Estimated by a model fitted to DFT

ML-estimated r²SCAN+rVV10 predicts that HoRh (110)/MgMoO$_4$ (110) (remark: this method failed a lab check: work of separation) has an interfacial work of separation of 1.31 J/m^2.

ML-estimated r²SCAN+rVV10 predicts that R-3 SbI3(0001) on P63/mmc Li3As(0001) has an interfacial work of separation of 0.49 J/m^2.

ML-estimated r²SCAN+rVV10 predicts that Au (110)/PbF$_4$ (001) (remark: this method failed a lab check: work of separation) has an interfacial work of separation of 0.92 J/m^2.

ML-estimated r²SCAN+rVV10 gives NbFeSb (110)/SrMg$_2$Bi$_2$ (0001) an interfacial work of separation of 1.4 J/m^2.

ML-estimated r²SCAN+rVV10 predicts that CaMg$_2$Bi$_2$ (0001)/CaZn$_2$As$_2$ (0001) has an interfacial work of separation of 0.92 J/m^2.

ML-estimated r²SCAN+rVV10 gives TbAs (100)/Pa (101) an interfacial work of separation of 2.35 J/m^2.

ML-estimated r²SCAN+rVV10 gives Cmcm CaAg(001) on R3m NiS(02-21) an interfacial work of separation of 2.23 J/m^2.

ML-estimated r²SCAN+rVV10 predicts that PtGe$_2$ (010)/LaMg (110) has an interfacial work of separation of 2.7 J/m^2.

ML-estimated r²SCAN+rVV10 predicts that Ta (110)/Gd$_3$BiO$_3$ (100) (remark: this method failed a lab check: work of separation) has an interfacial work of separation of 2.83 J/m^2.

ML-estimated r²SCAN+rVV10 gives Fm-3m Ir(100) on Pm-3m LuMg(100) an interfacial work of separation of 5.37 J/m^2.

ML-estimated r²SCAN+rVV10 predicts that YP (100)/BaNb$_2$O$_6$ (001) (remark: this method failed a lab check: work of separation) has an interfacial work of separation of 1.22 J/m^2.

ML-estimated r²SCAN+rVV10 gives MgAg (100)/AgScO$_2$ (01$\bar{1}$2) (remark: this method failed a lab check: work of separation) an interfacial work of separation of 1.73 J/m^2.

ML-estimated r²SCAN+rVV10 gives C2/c BiO2(100) on Fd-3m MgIn2S4(100) an interfacial work of separation of 0.9 J/m^2.

ML-estimated r²SCAN+rVV10 gives Fd-3m LiGa(111) on P21/c MoO2(10-1) an interfacial work of separation of 1.45 J/m^2.

ML-estimated r²SCAN+rVV10 predicts that SrZnO$_2$ (100)/RbTmO$_2$ (0001) has an interfacial work of separation of 1.03 J/m^2.

ML-estimated r²SCAN+rVV10 gives the interface between Cd (0001) and ZrO$_2$ ($\bar{1}$11) (baddeleyite type) (remark: this method failed a lab check: a work of adhesion's change between two substrates) an interfacial work of separation of 0.55 J/m^2.

ML-estimated r²SCAN+rVV10 gives Ti$_2$GaN (0001)/ZrS$_3$ (001) (remark: this method failed a lab check: work of separation) an interfacial work of separation of 4.01 J/m^2.

ML-estimated r²SCAN+rVV10 predicts that Pd$_3$B (110)/LaP (100) (remark: this method failed a lab check: work of separation) has an interfacial work of separation of 2.08 J/m^2.

ML-estimated r²SCAN+rVV10 gives TaB (010)/LaCd (110) an interfacial work of separation of 3.39 J/m^2.

ML-estimated r²SCAN+rVV10 predicts that CoSi$_2$ (110)/Ca (110) has an interfacial work of separation of 3.09 J/m^2.

ML-estimated r²SCAN+rVV10 predicts that bcc W (110)/Nb$_5$Si$_3$ (101) has an interfacial work of separation of 4.63 J/m^2.

ML-estimated r²SCAN+rVV10 predicts that HfRu (111)/cubic GaN (110) (remark: this method failed a lab check: work of separation) has an interfacial work of separation of 2.88 J/m^2.

ML-estimated r²SCAN+rVV10 predicts that GaAs (100)/IrP$_3$ (100) has an interfacial work of separation of 1.73 J/m^2.

ML-estimated r²SCAN+rVV10 gives K$_2$O (111)/hexagonal CdSe (11$\bar{2}$0) an interfacial work of separation of 0.26 J/m^2.